All values below are estimates from a machine-learned model of what the named method would give, not calculations or measurements. Some random noise has been added.

Q: What is the estimated r2SCAN segregation energy per dopant atom for an interface between FeB4 and SiGe(001) containing an extra Nb atom between lattice sites (remark: an idealized interface)? A: -3.19 eV.
The estimated r2SCAN segregation energy (negative when the best interface site is more stable than a site inside the semiconductor) for a substitutional Al atom at the interface of Si(001) with an overlayer of ScRh (remark: an idealized interface) is -1.0 eV.
With exchange and correlation described by estimated r2SCAN+rVV10, the work of adhesion (energy per area to part the interface into relaxed surfaces, leaving the impurity where the energy is lower) for Sn(100) in contact with zircon-type ZrSiO4(101) across an interface containing Al at 1.00 monolayer coverage (remark: this method failed a lab check: a work of adhesion's change between two substrates) is about 1.2 J/m².
For Ag(001) on ZnO(10-10) (wurtzite structure) with F at 3.0 atoms per nm² where the two meet (remark: not checked against measurements), estimated r2SCAN gives the impurity-modified work of separation as 0.92 J/m2.
The predicted bulk-to-interface segregation energy for the PtGe2/Ge(001) interface with one Li atom in an interstitial position (remark: an idealized interface), using estimated r2SCAN, is -0.7 eV.
With estimated r2SCAN+rVV10, the relaxed work of separation (impurity left on the energetically preferred surface) for the Bi(0001)/monoclinic tungsten trioxide-type WO3(-101) boundary decorated with S at an areal density of 14.1 nm^-2 (remark: this method failed a lab check: a work of adhesion's change between two substrates) is 0.36 J/m².
The neutral-state binding energy obtained with estimated HSE06 for a defect pair in WSe2 (P63/mmc) with Bi at a site normally held by W next to the Fe_W substitutional defect is about 1.01 eV.
[estimated r2SCAN] The segregation energy (minimum dopant energy over interface sites minus its energy within the semiconductor) for the RuO2/Si(110) heterointerface hosting Bi occupying one Si site (remark: an idealized interface) is -1.1 eV.
Note on the Al3Sc(111)/fluorite-type CaF2(111) interface after the addition of 3.4 atoms/nm² of C (remark: this method failed a lab check: a work of adhesion's change between two substrates): interfacial work of separation with estimated r2SCAN+rVV10 is about 0.6 J/m².
As for a vacancy whose nearest neighbours include two Al and two S in Si (Fd-3m), the cluster binding energy (isolated neutral vacancy and dopants minus the neutral cluster) with estimated HSE06 comes out at 7.46 eV.
The relaxed work of separation (impurity left on the energetically preferred surface) that estimated r2SCAN+rVV10 assigns to a layer of Mo(110) on a substrate of LaAlO3(10-10) (rhombohedral perovskite structure) with H at an areal density of 13.6 nm^-2 sandwiched between them (remark: this method failed a lab check: a work of adhesion's change between two substrates) is about 1.3 J/m².
